Surrogate-model predictions

According to ML-predicted r²SCAN+rVV10, the Cu3Au (100) [Pm-3m]/HfSe3 (001) [P21/m] interface (remark: this method failed a lab check: work of separation) has a work of separation per unit area of 1.43 J m⁻².

At the ML-predicted r²SCAN+rVV10 level, the BeTe (111)A [F-43m]/YSF (0001) [P63/mmc] interface shows a work of separation per unit area of 1.63 J m⁻².

According to ML-predicted r²SCAN+rVV10, the C (0001) [P63/mmc]/TmAu (100) [Pm-3m] interface has a work of separation per unit area of 1.43 J m⁻².

At the ML-predicted r²SCAN+rVV10 level, P63mc GaN(10-10) on P-3m1 MgCl2(0001) shows a work of separation per unit area of 0.28 J m⁻².